crystal; symmetry; method; result
intermetallic Fe5Sr; P-3m1; ML-r²SCAN; plasma frequency 4.12 eV
intermetallic LaInGa3; Imma; ML-r²SCAN; plasma frequency 4.26 eV
strontium hafnium niobium oxide Sr2HfNbO6; P2_1/c; ML-r2SCAN+rVV10, from the Fermi surface; mean plasma frequency 2.61 eV
intermetallic Sc4Co2IrRu; P-1; ML-r²SCAN; plasma frequency 3.39 eV
CaVGe3; P63/mmc; ML-r²SCAN; plasma frequency 2.09 eV
intermetallic ZnCr3Ni4; R-3m; ML-r2SCAN, from the Fermi surface; mean plasma frequency 2.37 eV
intermetallic La11Pt4In9; Cmmm; ML-r²SCAN; plasma frequency 2.43 eV
La7Mg7Fe7Pt3; Cm; ML-r²SCAN; plasma energy in r2SCAN 1.59 eV